# Estimates from a network trained on simulations (not simulated directly)

crystal; symmetry; case; functional; remark; result
Mg4CuAg2; I4/mmm; -; ML-r2SCAN meta-GGA; -; FM stabilisation energy against the most favourable competing order 0 meV per magnetic atom
BBe6N4O4P; Pmn21, no. 31; -; ML-r2SCAN+rVV10 shifted to the HSE06 gap; -; reciprocal dispersive power 73
KHgGeS3; Cmce; (111) surface; ML-r2SCAN+rVV10; -; estimated E_gap at the surface 1.68 eV
YP(100) grown on Fe2B(101); -; -; ML-r2SCAN+rVV10; -; ΔΦ (YP relative to Fe2B) -0.15 eV
Ca3CdTe4; P-43m, no. 215; at 300 K; ML-r2SCAN+rVV10; -; lattice thermal conductivity at a grain size of 100 nm 1.35 W/mK
C21H14N2O; P21, no. 4; -; ML-r2SCAN+rVV10 shifted to the HSE06 gap; -; reciprocal dispersive power 11.5
O6PtSr2Ti; Fm-3m, no. 225; -; ML-r2SCAN shifted to the HSE06 gap; -; refractive index at 589 nm 2.44
Ho6ReO12; P6322; neutral O vacancy, O-rich; ML-r2SCAN meta-GGA; -; defect formation energy (no ionic relaxation) 6.0 eV
Mo3Ga/α-Ga2O3(0001); -; -; ML-r2SCAN with HSE06 band edges; this method failed a lab check; p-type Schottky barrier 3.79 eV
CaLaCuSbO6; Pc; -; ML-r2SCAN shifted to the HSE06 gap; -; n(0) 1.99
LuRh2(110) grown on ScAlO3(110); -; -; ML-r2SCAN+rVV10; -; dipole-induced potential shift at the interface 0.32 eV
YNa2Ga9; P4/mmm; -; ML-r2SCAN meta-GGA; -; electrical resistivity times electron MFP 12.6 ×10⁻¹⁶ Ω m²
AgCIrLa2; P4/mmm, no. 123; -; ML-r2SCAN meta-GGA; -; ΔH_f (incl. SOC) -0.50 eV per atom
film of Pb(001) on rock salt-structured TaC(001); -; -; ML-r2SCAN+rVV10; this method failed a lab check; contact angle θ 1 deg
Cu3Ti8S16; R3m; -; ML-r2SCAN+rVV10; -; bare Drude plasma energy 1.74 eV
K3Ca2Bi3F22; P212121; -; ML-r2SCAN meta-GGA; -; second-order elastic constant C33 44 GPa
Al5Ge3La2; Ibam, no. 72; -; ML-r2SCAN meta-GGA; -; reflectance at 450 nm 57.8 %
Ba3Ca9La8Sb16; P41, no. 76; -; ML-r2SCAN meta-GGA; -; magnetization M 0.000 μ_B/atom
BaO6Sc2Si; C2, no. 5; -; ML-r2SCAN meta-GGA; -; estimated direct band gap 4.39 eV
BaGeO8P2; C2/m, no. 12; gallium dopant on a germanium site, in the growth that favours it most; ML-r2SCAN with HSE06 band edges; further charges may be stable; ΔE_f(q = +1) with the Fermi energy at the VBM 1.16 eV
AgNaO; Pnma, no. 62; -; ML-DD-r2SCANH with spin-orbit coupling; -; DD-r²SCANH direct–fundamental gap difference E_g,dir − E_g 0.160 eV
CGeHfZr; P-6m2, no. 187; -; ML-r2SCAN meta-GGA; -; second-order elastic constant C44 119.3 GPa
CoNb2Sc; Pnma, no. 62; -; ML-r2SCAN meta-GGA; -; estimated fundamental gap including spin–orbit effects 0.00 eV
C2O6Zr; Fdd2, no. 43; -; ML-r2SCAN + spin-orbit coupling; -; energy separation of the spin-split valence bands 0.00 meV
Ga7PdSr2; P-4m2, no. 115; -; ML-r2SCAN meta-GGA; -; reflectance at 550 nm 60.5 %
GeMg6O12Ti2; I4/mmm, no. 139; at 300 K; ML-r2SCAN meta-GGA; -; percentage contribution of tunneling to thermal conductivity 8.9
amorphous Fe73W18Ru9; -; -; ML-r2SCAN meta-GGA; a learned potential made the glass; average atomic coordination 12.7
CdCrRh6; P4/mmm, no. 123; -; ML-r2SCAN meta-GGA; -; total DOS at the Fermi energy 0.95 per eV per atom
CeNaOSb; P4/nmm, no. 129; -; ML-r2SCAN meta-GGA; -; logarithmic volume derivative of the magnetic moment 0.80
FrNaS; P4/nmm; -; ML-r2SCAN + spin-orbit coupling; -; spin-splitting coefficient α_VB 0.0000 eV Å
Bi6PtZn; C2/m, no. 12; -; ML-r2SCAN+rVV10; -; worst-axis ρ_0λ 29.3 ×10⁻¹⁶ Ω m²
RbHoS2(10-14) grown on CaSe(100); -; -; ML-r2SCAN+rVV10; -; shortest interatomic distance across the interface 2.86 angstrom